Estimated by a model fitted to DFT

Calculations on Ni atom at an interstitial site, q = +1 in SiC (4H) with ML-r2SCAN yield a long-range migration barrier of 1.57 eV.
Calculations on Cr migration by the interstitial mechanism in ZrO2 [P42/nmc] (tetragonal, charge +3) with surrogate r2SCAN yield a migration barrier of 2.55 eV.
With ML-estimated r2SCAN, we obtain for Co migration by the interstitial mechanism in SiGe [F-43m] (ordered zinc-blende, charge -1) a migration barrier of 0.66 eV.
With ML-HSE06, we obtain for S(i) in the 0 charge state in Al2O3 (corundum) a long-range migration barrier of 1.53 eV.
With estimated r2SCAN, we obtain for Nb on Y moving with a neighbouring V_Y, q = -1 in Y2O3 [Ia-3] (bixbyite) a kinetic barrier to long-range diffusion of 3.37 eV.
With ML-estimated r2SCAN, we obtain for interstitially diffusing Cr with charge +1 in rutile GeO2 a diffusion barrier of 0.52 eV.
With ML-r2SCAN, we obtain for Pd interstitial in charge state +2 in Sc2O3 [Ia-3] (bixbyite) a rate-limiting migration barrier of 1.89 eV.
Calculations on Y_i with charge +3 in diamond with estimated HSE06 yield a migration barrier of 2.71 eV.
Calculations on Mn_i [+3] in InP [F-43m] (zinc-blende) with ML-estimated r2SCAN yield a migration barrier of 1.21 eV.
With estimated HSE06, we obtain for As interstitial with charge +3 in YOF (rhombohedral) a diffusion barrier of 1.8 eV.
With ML-predicted r2SCAN, we obtain for Zr migration by the vacancy mechanism in AlAs [F-43m] (zinc-blende, on Al's site, paired with a vacancy of Al, charge -2) a migration barrier of 1.98 eV.
Calculations on interstitial Mn diffusion in TiO2 [I41/amd] (anatase, charge +4) with estimated HSE06 yield a rate-limiting migration barrier of 1.33 eV.
Calculations on Cl_i(-1) in MgO [Fm-3m] (rock-salt) with ML-predicted r2SCAN yield a migration barrier of 1.48 eV.
Calculations on the +2 state of mobile interstitial Pd in Si3N4 (β-phase) with ML-HSE06 yield a hopping barrier for long-range diffusion of 0.37 eV.
With surrogate HSE06, we obtain for the 0 state of diffusing Sb interstitials in BAs [F-43m] (zinc-blende) a hopping barrier for long-range diffusion of 1.57 eV.
Calculations on interstitial tungsten diffusion in MoS2 [P63/mmc] (bulk 2H, charge +3) with surrogate r2SCAN yield a migration barrier of 1.47 eV.
With surrogate r2SCAN, we obtain for the Ge interstitial with charge 0 in Ga2O3 (β-phase) a migration barrier of 0.61 eV.
With estimated HSE06, we obtain for Pt migration by the interstitial mechanism in LaAlO3 [R-3c] (rhombohedral, charge 0) an activation energy for migration of 1.48 eV.
With estimated r2SCAN, we obtain for Ni_Co with a neighbouring V_Co in Co [P63/mmc] (hcp) a long-range migration barrier of 0.78 eV.
With ML-r2SCAN, we obtain for Hf_i^+4 in rhombohedral LiTaO3 a migration barrier of 3.47 eV.
With ML-estimated r2SCAN, we obtain for Ru interstitial [0] in GaP [F-43m] (zinc-blende) a kinetic barrier to long-range diffusion of 0.96 eV.
With ML-estimated HSE06, we obtain for the Cr_Si–V_Si complex [+3] in silicon a hopping barrier for long-range diffusion of 1.93 eV.
Calculations on Cu atom at an interstitial site in the 0 charge state in Ge [Fd-3m] (diamond-cubic) with estimated r2SCAN yield a migration enthalpy of 0.13 eV.
Calculations on migration of interstitial As in HfO2 [Pca21] (polar orthorhombic, charge 0) with surrogate r2SCAN yield a migration barrier of 1.08 eV.
Calculations on I migration by the vacancy mechanism in SnO2 [P42/mnm] (rutile, on O's site, paired with a vacancy of O, charge +3) with surrogate r2SCAN yield a migration barrier of 2.46 eV.
Calculations on substitutional Sn on the Ca sublattice diffusing with a Ca vacancy carrying total charge -2 in fluorite CaF2 with ML-r2SCAN yield a migration barrier of 2.05 eV.
Calculations on Ta(i)^+5 in hexagonal La2O3 with ML-estimated HSE06 yield a migration enthalpy of 1.65 eV.
With ML-estimated r2SCAN, we obtain for Si(i) in the 0 charge state in CdTe (zinc-blende) an activation energy for migration of 0.52 eV.
With estimated r2SCAN, we obtain for Cr in interstitial configuration with charge +3 in garnet Y3Al5O12 a migration enthalpy of 1.18 eV.
Calculations on mobile interstitial H with charge +1 in bixbyite In2O3 with ML-predicted HSE06 yield a migration barrier of 0.95 eV.
With surrogate HSE06, we obtain for interstitially diffusing Ru in charge state +4 in zinc-blende GaSb a migration barrier of 1.44 eV.
With estimated HSE06, we obtain for Br on interstitial sites with charge +1 in SiO2 (α-quartz) a migration barrier of 0.65 eV.